Surrogate-model predictions

We ran ML-HSE06 on interstitial Fe next to interstitial vanadium (V, which isn't a vacancy) in wurtzite GaN (space group P63mc) and found that its association energy for Fe<sub>i</sub><sup>•</sup> + vanadium<sub>i</sub><sup>••</sup> -> (Fe<sub>i</sub>-vanadium<sub>i</sub>)<sup>•••</sup> (positive means attraction) is -0.32 eV.

We ran ML-HSE06 on the germanium-oxygen pair (Ge<sub>Hf</sub>–O<sub>Hf</sub>) in hafnium zirconate (space group Pc, No. 7) (ordered alloy phase) and found that its association energy for neutral pair from neutral constituents (positive means attraction) is 0.63 eV.

We ran ML-predicted HSE06 on the carbon-hydrogen pair (C<sub>i</sub>–H<sub>i</sub>) in cubic gallium monoarsenide and found that its association energy for E<sub>F</sub> at midgap (positive means attraction) is 1.47 eV.

When the oxygen-nitrogen pair (O<sub>C</sub>–N<sub>i</sub>) in carbon (space group Fd-3m, No. 227) is calculated with ML-predicted HSE06, the association energy for neutral pair from neutral constituents (positive means attraction) is 4.41 eV.

We ran ML-HSE06 on the magnesium-oxygen pair (Mg<sub>W</sub>–O<sub>i</sub>) in 2H-tungsten(IV) selenide and found that its association energy for neutral pair from neutral constituents (positive means attraction) is 1.03 eV.

We ran surrogate HSE06 on the aluminum-palladium pair (Al<sub>Si</sub>–Pd<sub>Si</sub>) in elemental silicon-I and found that its association energy for Al<sub>Si</sub>′ + Pd<sub>Si</sub><sup>•</sup> -> (Al<sub>Si</sub>-Pd<sub>Si</sub>)<sup>×</sup> (positive means attraction) is 0.91 eV.

When the gallium-tin pair (Ga<sub>Si</sub>–Sn<sub>Si</sub>) in low quartz (silicon(IV) oxide) is calculated with ML-predicted HSE06, the association energy for E<sub>F</sub> at midgap (positive means attraction) is -0.05 eV.

We ran surrogate HSE06 on the lutetium-magnesium pair (Lu<sub>Hf</sub>–Mg<sub>Hf</sub>) in monoclinic hafnium dioxide (space group P2<sub>1</sub>/c, No. 14) (remark: shallow levels aren't counted) and found that its (1+/0) CTL below the CBM is 5.18 eV.

We ran surrogate r2SCAN on migration of the Ti<sub>Mg</sub>–Vac<sub>Mg</sub> pair in rock-salt magnesium monoxide (2- charge state) and found that its migration barrier is 2.53 eV.

When As on Te's site next to Sr on Cd's site in zinc-blende CdTe (space group F-43m) is calculated with estimated HSE06 (remark: shallow levels aren't counted), the (1+/1-) CTL below the CBM is 1.24 eV.

When migration of the Cl<sub>C</sub>–Vac<sub>C</sub> pair in 3C-carborundum (1+ charge state) is calculated with ML-estimated r2SCAN, the migration barrier is 4.3 eV.

When F on O's site next to interstitial C in alpha-SnO (space group P4/nmm) is calculated with ML-HSE06, the association energy for neutral pair from neutral constituents (positive means attraction) is 0.29 eV.

We ran ML-predicted HSE06 on the gold-boron pair (Au<sub>Ge</sub>–B<sub>Ge</sub>) in zinc-blende GeSi (space group F-43m, No. 216) (ordered alloy phase) and found that its association energy for Au<sub>Ge</sub><sup>•</sup> + B<sub>Ge</sub>′ -> (Au<sub>Ge</sub>-B<sub>Ge</sub>)<sup>×</sup> (positive means attraction) is 0.26 eV.

When the phosphorus-copper pair (P<sub>Ge</sub>–Cu<sub>i</sub>) in germanium-I is calculated with estimated HSE06 (remark: shallow levels aren't counted), the (2+/0) CTL above the VBM is 0.53 eV.

When the barium-calcium pair (Ba<sub>Zr</sub>–Ca<sub>Zr</sub>) in monoclinic zirconium oxide is calculated with ML-HSE06 (remark: shallow levels aren't counted), the (2-/4-) CTL above the VBM is 2.27 eV.

We ran surrogate HSE06 on a vacancy of O next to interstitial Mn in cubic Sc2O3 (space group Ia-3) (remark: shallow levels aren't counted) and found that its (2+/1+) CTL above the VBM is 3.4 eV.

When germanium interstitial migration in zinc-blende ZnTe (neutral charge state) is calculated with ML-estimated r2SCAN, the migration barrier is 0.58 eV.

When Si on O's site next to W on Ga's site in beta-Ga2O3 (space group C2/m) is calculated with ML-HSE06 (remark: shallow levels aren't counted), the (5+/3+) CTL above the VBM is 1.46 eV.

When the chlorine-manganese pair (Cl<sub>O</sub>–Mn<sub>i</sub>) in cuprite dicopper oxide is calculated with estimated HSE06, the association energy for neutral pair from neutral constituents (positive means attraction) is 1.13 eV.

We ran ML-estimated HSE06 on the sodium-vacancy pair (Na<sub>Ga</sub>–Vac<sub>Ga</sub>) in CuAu-I ordered As<sub>2</sub>GaIn (ordered alloy phase) and found that its association energy for E<sub>F</sub> at the CBM (positive means attraction) is -0.23 eV.

We ran estimated HSE06 on B on Si's site next to interstitial Fe in β-Si3N4 (space group P63/m) (remark: shallow levels aren't counted) and found that its (0/1-) CTL above the VBM is 4.04 eV.

When C on N's site next to Se on N's site in wurtzite AlN (space group P63mc) is calculated with ML-predicted HSE06 (remark: shallow levels aren't counted), the (3+/2+) CTL above the VBM is 0.09 eV.

When Be migration by the interstitial mechanism in YF3 (space group Pnma) (orthorhombic, charge +2) is calculated with ML-estimated HSE06, the migration barrier is 0.98 eV.

We ran ML-predicted HSE06 on the carbon-molybdenum pair (C<sub>Al</sub>–Mo<sub>Al</sub>) in alpha-aluminium oxide (space group R-3c, No. 167) and found that its association energy for neutral pair from neutral constituents (positive means attraction) is 1.63 eV.

When the gallium-magnesium pair (Ga<sub>In</sub>–Mg<sub>Zn</sub>) in indium gallium zinc oxide (space group P2/m, No. 10) (ordered alloy phase) is calculated with ML-estimated HSE06, the association energy for E<sub>F</sub> at the VBM (positive means attraction) is 0 eV.

We ran surrogate HSE06 on W on Be's site next to interstitial H in wurtzite BeO (space group P63mc) and found that its association energy for W<sub>Be</sub>′′ + H<sub>i</sub>′ -> (W<sub>Be</sub>-H<sub>i</sub>)′′′ (positive means attraction) is 0.25 eV.

When fluorine interstitial migration in rock-salt tantalum(IV) carbide is calculated with ML-estimated r2SCAN, the migration barrier is 1.35 eV.

When fluorine interstitial migration in fluorite-type nickel disilicide is calculated with ML-predicted r2SCAN, the migration barrier is 0.71 eV.

When Ba on B's site next to C on N's site in h-BN (space group P63/mmc) is calculated with ML-estimated HSE06, the association energy for E<sub>F</sub> at the VBM (positive means attraction) is 2.26 eV.

When Mo on Ti's site next to interstitial Co in rutile TiO2 (space group P42/mnm) is calculated with estimated HSE06, the association energy for Mo<sub>Ti</sub><sup>••</sup> + Co<sub>i</sub><sup>•••</sup> -> (Mo<sub>Ti</sub>-Co<sub>i</sub>)<sup>•••••</sup> (positive means attraction) is -0.14 eV.

When the aluminum-strontium pair (Al<sub>In</sub>–Sr<sub>In</sub>) in zinc-blende indium monophosphide (space group F-43m, No. 216) is calculated with ML-predicted HSE06 (remark: shallow levels aren't counted), the (1+/1-) CTL above the VBM is 0.11 eV.

When the fluorine-tantalum pair (F<sub>O</sub>–Ta<sub>Y</sub>) in C-type yttrium(III) oxide is calculated with surrogate HSE06, the association energy for neutral pair from neutral constituents (positive means attraction) is 0.48 eV.